ML-DFT (r2SCAN) gives Sc4Ni3Ru in P4/mmm, No. 123 a bulk modulus of 124 GPa.